tetragonal VZnRhF6 (space group P4_2nm); ML-hybrid DFT (HSE06); estimated band gap: 2.16 eV
Cd6SiC4 (space group I-43m); ML-hybrid DFT (HSE06); estimated band gap: 0.07 eV
Na2GdTlI8Cl (space group P21212); ML-hybrid DFT (HSE06); estimated band gap: 0.37 eV
Cs3Li3Ga2O6 (space group Pmn21); an ML model of an optimally tuned hybrid with spin-orbit coupling; estimated band gap: 6.22 eV
triclinic Mn5Cr(VO4)6 (space group P1); ML-hybrid DFT (HSE06); estimated band gap: 1.69 eV
tetragonal SrMn2LiTe2 (space group P-4m2); ML-hybrid DFT (HSE06); estimated band gap: 1.59 eV
orthorhombic CsCa2I5 (space group Immm); ML-hybrid DFT (HSE06); estimated band gap: 4.22 eV
orthorhombic KHgAuSe2 (space group Cmme); ML-hybrid DFT (HSE06); estimated band gap: 1.96 eV
orthorhombic Al2Cr3O12 (space group Cmce); ML-DD-RSH-CAM with spin-orbit coupling; estimated band gap: 5.38 eV
rhombohedral Zn2Fe4CO (space group R-3m); ML-hybrid DFT (HSE06); estimated band gap: 0.00 eV
Rb3Mg2H7 (space group I4/mmm); ML-hybrid DFT (HSE06); estimated band gap: 4.26 eV
MgZrN2 (space group P3m1); ML-evGW0; estimated band gap: 3.54 eV
trigonal AgZn2AlO4 (space group P-3m1); ML-hybrid DFT (HSE06); estimated band gap: 2.40 eV
RbLi2Ga2(BO3)3 (space group P2/c); ML-hybrid DFT (HSE06); estimated band gap: 5.96 eV
trigonal Sb4MoS8 (space group P-3m1); ML-hybrid DFT (HSE06); estimated band gap: 0.13 eV
monoclinic PbCaCl4 (space group C2/m); ML-hybrid DFT (HSE06); estimated band gap: 4.65 eV
rhombohedral Mg2Be2Te3Se7S2 (space group R3m); ML-hybrid DFT (HSE06); estimated band gap: 0.70 eV
orthorhombic VO(S2O7)(SO4) (space group Pbcm); ML-hybrid DFT (HSE06); estimated band gap: 1.80 eV
triclinic C16H17ClO (space group P-1); ML-hybrid DFT (HSE06); estimated band gap: 4.03 eV
K6La2Pu3SbSe12 (space group P2/m); ML-hybrid DFT (HSE06); estimated band gap: 1.75 eV
hexagonal Ga2S3 (space group P6_1); ML-DD-RSH-CAM with spin-orbit coupling; estimated band gap: 3.55 eV
triclinic C26H30Pd2P4O10 (space group P-1); ML-hybrid DFT (HSE06); estimated band gap: 3.45 eV
monoclinic SbAs2O7 (space group P2_1/c); ML-hybrid DFT (HSE06); estimated band gap: 3.97 eV
Ti4In6Ge3Te18Pb3 (space group P-1); ML-hybrid DFT (HSE06); estimated band gap: 0.87 eV
triclinic Mg2InGaO5 (space group P-1); ML-hybrid DFT (HSE06); estimated band gap: 3.96 eV
Li11GeP5 (space group Cm); ML-hybrid DFT (HSE06); estimated band gap: 0.83 eV
trigonal Ba3MgRe2Cr6 (space group P-3m1); ML-hybrid DFT (HSE06); estimated band gap: 0.00 eV
SrCuGaF6 (space group C2); ML-hybrid DFT (HSE06); estimated band gap: 3.16 eV
tetragonal C9H20Cl5Sn (space group I-4); ML-hybrid DFT (HSE06); estimated band gap: 3.77 eV
monoclinic Sr2Sb2ZrSe5 (space group C2/m); ML-hybrid DFT (HSE06); estimated band gap: 0.00 eV
Sr2ZrF8 (space group C2/m); ML-hybrid DFT (HSE06); estimated band gap: 8.15 eV
Sr4Al6O13 (space group Iba2); ML-hybrid DFT (HSE06); estimated band gap: 4.84 eV